Estimated by a model fitted to DFT

We ran estimated r2SCAN+rVV10 on CuAu-type NbIr (110) grown on rhombohedral Pd20Te7 (01-12) and found that its work per unit area to separate the interface into two free surfaces is 3.7 J m-2. When Im-3m Li(100) on Pnma Pd3B(110) is calculated with estimated r2SCAN+rVV10, the work per unit area to separate the interface into two free surfaces is 2.7 J m-2. When hexagonal MoC (10-10) grown on tetragonal TeO2 (100) is calculated with estimated r2SCAN+rVV10 (remark: this method failed a lab check: work of separation), the work per unit area to separate the interface into two free surfaces is 0.4 J m-2. We ran estimated r2SCAN+rVV10 on the B-ended VB2 (0001)/Rh (111) interface (remark: this method has passed no lab check, and failed one on pairs that react) and found that its reversible work per unit area to separate the interface into two free surfaces is 5 J m-2. We ran estimated r2SCAN+rVV10 on cubic HfC (100) grown on trigonal Mg3Sb2 (0001) (remark: this method failed a lab check: work of separation) and found that its work per unit area to separate the interface into two free surfaces is 1.1 J m-2. When α-Ta (110) grown on cubic antiperovskite Ca3PN (100) is calculated with estimated r2SCAN+rVV10 (remark: this method failed a lab check: work of separation), the work per unit area to separate the interface into two free surfaces is 1.9 J m-2. We ran estimated r2SCAN+rVV10 on Fm-3m Ni(110) on Cmcm Hf3AlN(001) and found that its work per unit area to separate the interface into two free surfaces is 4.5 J m-2. We ran estimated r2SCAN+rVV10 on TiAl(101) on N-ended TaN(10−12) (tungsten carbide structure) (remark: this method has passed no lab check, and failed one on pairs that react) and found that its reversible work per unit area to separate the interface into two free surfaces is 3.9 J m-2. When cubic GaSb (111)A grown on cubic Mg2Ge (111) is calculated with estimated r2SCAN+rVV10, the work per unit area to separate the interface into two free surfaces is 1 J m-2. When Fm-3m PbS(100) on I4/mmm Rb2CaH4(001) is calculated with estimated r2SCAN+rVV10, the work per unit area to separate the interface into two free surfaces is 0.3 J m-2. We ran estimated r2SCAN+rVV10 on hexagonal Cr2AlC (10-10) grown on L21 Co2MnGe (110) and found that its work per unit area to separate the interface into two free surfaces is 2.8 J m-2. We ran estimated r2SCAN+rVV10 on NaCl-type InTe (111) grown on hexagonal CdSe (0001)B (remark: this method failed a lab check: work of separation) and found that its work per unit area to separate the interface into two free surfaces is 0.7 J m-2.